# Properties predicted by machine learning

ML-r2SCAN gives Y₂Sc₃Zn₁₀Si₄Pd₆ (C2/m, no. 12) an E_f of -0.65 eV per atom.

ML-HSE06 + spin-orbit coupling gives the junction between In₀.₇₅Al₀.₁₈₇₅Ga₀.₀₆₂₅As and InAlSb (25% In), coherently strained to (110)-oriented InP₀.₈₇₅Sb₀.₁₂₅ (remark: this method failed a lab check) a valence-band offset (In₀.₇₅Al₀.₁₈₇₅Ga₀.₀₆₂₅As minus In₀.₂₅Al₀.₇₅Sb) of -0.69 eV.

ML-HSE06 gives a neutral O monovacancy in magnesium oxide (MgO) (P6₃mc, no. 186) (O-rich) an energy of formation of 6.56 eV.

ML-r2SCAN gives a Rh₃ZrGe₂(101̄0) slab (P6₃/mmc, no. 194) a surface energy σ of 1.85 J m-2.

ML-r2SCAN+rVV10 gives SrLa8Cd7Te7P8Se (Cm) (temperature: 300) a direction-averaged phonon thermal conductivity of the isotopically pure crystal at 300 K from the Boltzmann transport equation with r2SCAN of 1.82 W/(m K).

ML-r2SCAN with HSE06 band edges gives Si on Sr's site in SrSnSiS4 (P21/m) (in the growth that favours it most) (remark: further charges may be stable) a formation energy for EF in the middle of the band gap of 1.66 eV.

ML-r2SCAN gives a MgEu₄C₃P₂(001) slab (I4̄m2, no. 119) a surface energy σ of 0.75 J m-2.

ML-r2SCAN predicts that PtPd₆CaSr₂B₂ (R3̄m, no. 166) has a bulk modulus K of 112 GPa.

ML-r2SCAN+rVV10 gives amorphous As33Ge18Sb21Te28 (remark: a learned potential made the glass) a density ρ of 5.50 g/cm³.

ML-r2SCAN and r2SCAN+rVV10 gives Au₂O₇Se₂ (Pba2, no. 32) a static dielectric constant κ of 7.3.

ML-r2SCAN gives CaIrO3 (Cmcm) an intraband plasma frequency of 1.54 eV.

ML-r2SCAN gives the (001) surface of Na2HgS2 (Ibam) (from the bulk band edges) an ionization energy of 4.57 eV.

ML-r2SCAN gives Mo₃CuPt₄Ca₂ (P4̄m2, no. 115) an estimated VBM–CBM gap of 0.00 eV.

ML-HSE06 + spin-orbit coupling gives the junction between ZnS₀.₃₁₂₅Se₀.₅₆₂₅Te₀.₁₂₅ and MgSTe (12.5% Te), coherently strained to (001)-oriented GaAs (remark: this method failed a lab check) a valence-band offset (ZnS₀.₃₁₂₅Se₀.₅₆₂₅Te₀.₁₂₅ minus MgS₀.₈₇₅Te₀.₁₂₅) of 0.75 eV.

ML-DD-RSH-CAM gives SmHfZr₄GeNbO₁₆ (P222₁, no. 17) (remark: 4f levels left out) an estimated VBM–CBM gap of 6.29 eV.

ML-r2SCAN+rVV10 predicts that Tl3CaNiV3O14 (R-3m) has an E_f of -1.93 eV per atom.